Calculated results with some random noise added

Formula & Symmetry & Case & Method & Remark & Result \\
\hline
4H-SiC & P63mc & N on C's site next to P on Si's site & approximate DFT-HSE06 & - & binding energy (positive if they attract) (N_C(+1) + P_Si(+1) → N_C–P_Si(+2)) -1.1 eV \\
m-hafnia & - & S–Ti defect pair (S$_{\mathrm{O}}$–Ti$_{\mathrm{Hf}}$) & approximate DFT-HSE06 & S_O–Ti_Hf(+6) may not be converged; the host may rearrange around S_O–Ti_Hf(+6) & transition level above valence band (+6/+4) 0.47 eV \\
alpha-quartz silicon dioxide & P3$_2$21 & C–Zr defect pair (C$_{\mathrm{O}}$–Zr$_{\mathrm{Si}}$) & approximate DFT-HSE06 & C_O–Zr_Si(-1) has rearranged away from the named sites & transition level below conduction band (0/-1) 4.14 eV \\
molybdenite (molybdenum disulphide) & P6$_3$/mmc & N–O defect pair (N$_{\mathrm{S}}$–O$_{\mathrm{S}}$) & approximate DFT-HSE06 & N_S–O_S(0) has its parts in two layers & binding energy (positive if they attract) (N_S(0) + O_S(0) → N_S–O_S(0)) -0.42 eV \\
AlN (aluminum nitride) & - & substitutional Ca impurity at the Al site (Ca$_{\mathrm{Al}}$) & approximate DFT-HSE06 & - & transition level above valence band (0/-1) 0.54 eV \\
beta-Ga2O3 & C2/m & N on O's site next to Si on Ga's site & approximate DFT-HSE06 & - & binding energy (positive if they attract) (between neutral defects) 2.32 eV \\
cubic scandia & Ia$\bar{3}$ & F–N defect pair (F$_{\mathrm{O}}$–N$_{\mathrm{O}}$) & approximate DFT-HSE06 & - & transition level above valence band (-1/-2) 5.54 eV \\
ZnSe (zinc(II) selenide) & - & Li–vacancy defect pair (Li$_{\mathrm{Zn}}$–V$_{\mathrm{Zn}}$) & approximate DFT-HSE06 & Li_Zn–v_Zn can rearrange into a lower defect & transition level above valence band (-2/-3) 1.24 eV \\
InGaZnO$_4$ (IGZO) & P2/m & N–vacancy defect pair (N$_{\mathrm{O}}$–V$_{\mathrm{O}}$), modeled as an ordered alloy & approximate DFT-HSE06 & - & transition level below conduction band (+1/-1) 0.04 eV \\
h-BN & P63/mmc & C on B's site next to O on N's site & approximate DFT-HSE06 & - & transition level above valence band (0/-1) 4.9 eV \\
ZnO (zinc(II) oxide) & - & Cl–Li defect pair (Cl$_{\mathrm{O}}$–Li$_{\mathrm{Zn}}$) & approximate DFT-HSE06 & a level of Li_Zn(0) may be missing; Li_Zn probably holds its hole too weakly here & binding energy (positive if they attract) (between neutral defects) 3.24 eV \\
AlAs & F-43m & O migration by the interstitial mechanism, zinc-blende, charge 0 & approximate DFT-r2SCAN & The program warned of excitonic_instability at the lowest form or on the highest hop, so an electronic state may not be the lowest & migration barrier (in all three dimensions) 1.11 eV \\
MgO (magnesia) & - & interstitial B diffusion, charge state -1, unpaired electrons: 2 & approximate DFT-r2SCAN & - & migration barrier (in all three dimensions) 3.62 eV \\
monoclinic zirconium dioxide & P2$_1$/c & F–Sr defect pair (F$_{\mathrm{O}}$–Sr$_{\mathrm{Zr}}$) & approximate DFT-HSE06 & the host may rearrange around F_O–Sr_Zr(+1); the host may rearrange around Sr_Zr(0) & binding energy (positive if they attract) (F_O(+1) + Sr_Zr(0) → F_O–Sr_Zr(+1)) 0.68 eV \\
Si (silicon) & - & complex of substitutional Au and an interstitial vanadium atom & approximate DFT-HSE06 & - & binding energy (positive if they attract) (Au_Si(0) + vanadium_i(+1) → Au_Si–vanadium_i(+1)) 1.35 eV \\
anatase titania & I4$_1$/amd & interstitial B diffusion, charge state +3 & approximate DFT-HSE06 & - & migration barrier (in all three dimensions) 1.38 eV \\
cubic Y2O3 & Ia-3 & F on O's site next to Si on Y's site & approximate DFT-HSE06 & - & transition level above valence band (-1/-2) 5.19 eV \\
diamond (carbon) & - & Mg–S defect pair (Mg$_{\mathrm{C}}$–S$_{\mathrm{C}}$) & approximate DFT-HSE06 & - & binding energy (positive if they attract) (between neutral defects) 7.62 eV \\
corundum aluminum oxide & R$\bar{3}$c & interstitial Sb diffusion, charge state +5 & approximate DFT-HSE06 & In r2SCAN a form with the displaced host atom further from the guest, or the host further rearranged, lies up to 0.7 eV below the lowest compact form & migration barrier (in all three dimensions) 4.09 eV \\
zinc-blende InP & F-43m & Be on In's site next to C on P's site & approximate DFT-HSE06 & - & binding energy (positive if they attract) (Fermi level at the conduction band's bottom) -0.48 eV \\
GaAs (gallium(III) arsenide) & - & interstitial Mn diffusion, charge state +1, unpaired electrons: 4 & approximate DFT-HSE06 & - & migration barrier (in all three dimensions) 0.43 eV \\
beta-silicon nitride & - & P–vacancy defect pair (P$_{\mathrm{Si}}$–V$_{\mathrm{N}}$) & approximate DFT-HSE06 & P_Si–v_N can rearrange into a lower defect & transition level above valence band (0/-3) 4.02 eV \\
Ge (germanium) & - & interstitial H diffusion, charge state -1 & approximate DFT-r2SCAN & - & migration barrier (in all three dimensions) 0.5 eV \\
hexagonal lanthana & P$\bar{3}$m1 & Sr–Y defect pair (Sr$_{\mathrm{La}}$–Y$_{\mathrm{La}}$) & approximate DFT-HSE06 & the host may rearrange around Sr_La–Y_La(+1) & binding energy (positive if they attract) (Sr_La(0) + Y_La(+1) → Sr_La–Y_La(+1)) -0.2 eV \\